Values estimated by a neural network for real and hypothetical materials (not calculations):

Q: What does ML-r2SCAN+rVV10 shifted to the HSE06 gap give for CsNaCl6 in P2/m, no. 10?
A: The predicted onset above band gap is 0.116 eV.

Task: estimate the ML-r2SCAN+rVV10 shifted to the HSE06 gap result for Tl2GaICl6 in C2/m, no. 12.
Answer: predicted onset above band gap 0.230 eV

Q: What does ML-r2SCAN+U shifted to the HSE06 gap give for Mn13Zr4Sb2Si2O28 in C2/m, no. 12?
A: The predicted onset above band gap is 0.607 eV.

Q: What does ML-r2SCAN shifted to the HSE06 gap give for Al2(C2O5)(CO3)2 in Pc, no. 7?
A: The predicted onset above band gap is 0.340 eV.

Q: What does ML-r2SCAN+rVV10 shifted to the HSE06 gap give for KLi2AsSe4 in I-42m?
A: The predicted onset above band gap is 0.850 eV.

Task: estimate the ML-r2SCAN+rVV10 shifted to the HSE06 gap result for Sr12ZnBi6Te in P1, no. 1.
Answer: predicted onset above band gap 0.156 eV

Task: estimate the ML-r2SCAN shifted to the HSE06 gap result for barite-type BaSeO4.
Answer: predicted onset above band gap 0.611 eV

Task: estimate the ML-r2SCAN shifted to the HSE06 gap result for SrLaY3Si3O13 in P2_1, no. 4.
Answer: predicted onset above band gap 0.126 eV

Task: estimate the ML-r2SCAN shifted to the HSE06 gap result for Pb2MoO5 in R3m, no. 160.
Answer: predicted onset above band gap 0.171 eV

Task: estimate the ML-r2SCAN+rVV10 shifted to the HSE06 gap result for Tb7RhS12 in R-3, no. 148 (remark: 4f levels left out).
Answer: predicted onset above band gap 0.137 eV

Task: estimate the ML-r2SCAN+rVV10 shifted to the HSE06 gap result for C9H19O4AsGa in P21.
Answer: predicted onset above band gap 0.080 eV

Task: estimate the ML-r2SCAN+U shifted to the HSE06 gap result for Ag2RuO5 in P-1, no. 2.
Answer: predicted onset above band gap 0.088 eV

Q: What does ML-r2SCAN shifted to the HSE06 gap give for Lu2MnO2Se2 in Cmc2_1, no. 36?
A: The predicted onset above band gap is 0.268 eV.

Q: What does ML-r2SCAN shifted to the HSE06 gap give for Ca6Mg3U2Ag2S15 in P-3m1, no. 164?
A: The predicted onset above band gap is 0.424 eV.

Q: What does ML-r2SCAN shifted to the HSE06 gap with spin–orbit coupling give for RbCa2LaMg2Te6 in P1?
A: The predicted onset above band gap is 0.459 eV.

Q: What does ML-r2SCAN shifted to the HSE06 gap give for Tb3Si2O6Br5 in C2/m, no. 12 (remark: 4f levels left out)?
A: The predicted onset above band gap is 0.256 eV.